| crystal | space group | system | method | remark | result |
|---|---|---|---|---|---|
| monoclinic Ge₃F₈ | P2₁/c | S_F, in the growth that favours it most | ML-r2SCAN+rVV10 with HSE06 band edges | further charges may be stable | formation energy with Fermi level in mid gap 1.6 eV |
| tetragonal CuAg₂Sn₅ | I4/mmm | - | ML-r²SCAN | - | bulk modulus 67 GPa |
| Sc2HfZnN | P4/mmm | - | ML-r²SCAN | - | shear modulus 99 GPa |
| film of CuSe₂ on AlGaAs₂(110) | - | - | ML-r²SCAN | - | interface energy 0.2 J/m² |
| triclinic ordered K₁.₅RbLi₀.₅PO₄ | P1 | - | ML-r²SCAN | - | static dielectric constant 8 |
| tetragonal BeSiAs₂ | I4̄2d | (110) surface, from the bulk band edges | ML-HSE06 | - | ionization potential 5.6 eV |
| triclinic Li₈H₁₄O₁₂Zn | P1̄ | - | ML-r2SCAN+rVV10 | - | hole mass 16 m_e |
| monoclinic zinc pyroarsenate | C2/c | - | ML-r2SCAN and HSE06 | - | electronic permittivity 3.2 |
| hexagonal MgTa₂N₃ | P6₃/mcm | Cᵢ | an ML model of the study of a defect (r2SCAN, against HSE06's band edges) | further charges may be stable | defect's formation energy in mid-gap, under the growth that favours it 6.6 eV |
| tetragonal WNbPb | P4/nmm | (001) surface | ML-r²SCAN | - | surface energy 0.2 J/m² |
| Bi₂Te₃(0001)/monoclinic ZrO₂(110) heterointerface | - | - | ML-r2SCAN+rVV10 with HSE06 band edges | - | valence offset (film less substrate) 1.4 eV |
| hexagonal Nd₃HgAlS₇ | P6₃ | - | ML-HSE06 | 4f levels left out | predicted band gap 2.8 eV |